Machine-learning estimates, not calculations

{"formula": "hexagonal palladium silicide (11-21) on top of cubic thorium (100)", "xc": "estimated r2SCAN+rVV10", "ideal work of separation (W_sep) [J/m^2]": 3.01}
{"formula": "orthorhombic yttrium scandate (100) on top of titanium dioxide (112) (I4_1/amd)", "xc": "estimated r2SCAN+rVV10", "ideal work of separation (W_sep) [J/m^2]": 1.77}
{"formula": "hexagonal magnesium (10-11) on top of hexagonal tungsten carbide (10-11)", "xc": "estimated r2SCAN+rVV10", "ideal work of separation (W_sep) [J/m^2]": 2.52}
{"formula": "orthorhombic zirconium monogermanide (001) on top of hexagonal thulium (0001)", "xc": "estimated r2SCAN+rVV10", "ideal work of separation (W_sep) [J/m^2]": 2.75}
{"formula": "hexagonal InGaO3 (0001) on top of cubic cesium lead bromide (110)", "xc": "estimated r2SCAN+rVV10", "ideal work of separation (W_sep) [J/m^2]": 0.55}
{"formula": "MnP-type iridium monosilicide (011)/lanthanum (111) interface", "xc": "estimated r2SCAN+rVV10", "remark": "this method has passed no lab check, and failed one on pairs that react", "separation work [J/m^2]": 3.44}
{"formula": "titanium disilicide (001) (Fddd) on top of cubic LaMg (110)", "xc": "estimated r2SCAN+rVV10", "ideal work of separation (W_sep) [J/m^2]": 2.33}
{"formula": "I41/amd YSi2(001) on Fm-3m VN(100)", "xc": "estimated r2SCAN+rVV10", "ideal work of separation (W_sep) [J/m^2]": 1.79}
{"formula": "cubic YRh2 (100) on top of hexagonal vanadium aluminum carbide (0001)", "xc": "estimated r2SCAN+rVV10", "ideal work of separation (W_sep) [J/m^2]": 4.13}
{"formula": "orthorhombic magnesium germanium nitride (100) on top of trigonal CaZn2As2 (10-11)", "xc": "estimated r2SCAN+rVV10", "ideal work of separation (W_sep) [J/m^2]": 1.13}
{"formula": "Pm-3m KTaO3(110) on Pnnm RuSb2(110)", "xc": "estimated r2SCAN+rVV10", "ideal work of separation (W_sep) [J/m^2]": 0.63}
{"formula": "V(110) on NiSi(210) (MnP structure)", "xc": "estimated r2SCAN+rVV10", "remark": "this method has passed no lab check, and failed one on pairs that react", "separation work [J/m^2]": 4.43}
{"formula": "cubic PrHg (110) on top of rhombohedral B13C2 (01-15)", "xc": "estimated r2SCAN+rVV10", "ideal work of separation (W_sep) [J/m^2]": 2.82}
{"formula": "Fm-3m YB12(111) on Cmce Ga(100)", "xc": "estimated r2SCAN+rVV10", "ideal work of separation (W_sep) [J/m^2]": 2.28}
{"formula": "P63/mmc Re(10-10) on Pnma BiF3(100)", "xc": "estimated r2SCAN+rVV10", "remark": "this method failed a lab check: work of separation", "ideal work of separation (W_sep) [J/m^2]": 1.48}
{"formula": "tetragonal lead chlorofluoride (001) on top of cubic zinc ferrite (100)", "xc": "estimated r2SCAN+rVV10", "ideal work of separation (W_sep) [J/m^2]": 1.06}